According to ML-r2SCAN with HSE06 band edges, ZrPt3 in contact with GaN(000-1) (remark: this method failed a lab check) has an Ec − EF at the interface of 1.31 eV. According to ML-r2SCAN, Ba4AsN (space group #10) has a bulk modulus K of 14.6 GPa. At the ML-r2SCAN with HSE06's shift level, amorphous Si53Y20P16Ba11 oxide (remark: a learned potential made the glass; this method failed a lab check) shows an estimated optical band gap (Tauc) of 6.76 eV. According to ML-r2SCAN, Mg3Bi3Te4PtRh3 (space group P4/mmm) has a bulk modulus K of 81 GPa. At the ML-r2SCAN level, the a-SiO2/a-HfO2 interface with Mo–Ga oxide interlayer (cation ratio 75:25) (remark: a learned potential made the glass; this method failed a lab check; the HfO2 is largely crystalline) shows a ΔVT of -0.110 V. At the ML-r2SCAN+rVV10 level, Hf4AsPo5 (space group #12) shows an E_f of -0.66 eV/atom. At the ML-r2SCAN level, Nb2Al4Zn3 (space group #146) shows a plasma frequency of 3.19 eV. At the ML-r2SCAN+U level, YCo2B2O7 (space group #13) (calculated at 300 K) shows a κL (isotopically pure) of 4.5 W/(m·K). At the ML-r2SCAN level, the (231) surface of Ba2Cu2O5 (space group Pbam) shows a work function φ of 4.66 eV. According to ML-r2SCAN, a (310)-oriented SnGe2O6 surface (space group #136) has an ionization energy of 7.90 eV. At the ML-r2SCAN+rVV10 level, the (10-11) surface of Cs3Bi (space group P63/mmc) (from the bulk band edges) shows an ionization energy of 1.95 eV. At the ML-r2SCAN+rVV10 with HSE06 band edges level, Rh(111) on a NaTaO3(120) substrate shows an Ec − EF at the interface of 0.72 eV. At the ML-DD-RSH-CAM level, Li on Mg's site in MgZn2O3 (space group Imm2) (remark: further charges may be stable) shows a (0/-) charge transition level above the VBM of 1.89 eV. At the ML-PBEsol+U level, CuCoPtO4 (space group Imma) shows a high-frequency dielectric constant of 11.9. At the ML model of a learned potential level, amorphous Si78Al16Ta6 oxide shows a density ρ of 2.54 g/cm³. At the ML-r2SCAN+rVV10 level, Y6Sb2Se9O3 (space group #35) shows an estimated bandgap of 0.81 eV.